Estimated by a model fitted to DFT

At the ML-predicted r2SCAN+rVV10 level, monoclinic HfO2(10-1) with an orthorhombic YSi(010) overlayer (remark: this method failed a lab check: work of separation) shows a work of separation W_sep of 1.3 J/m2.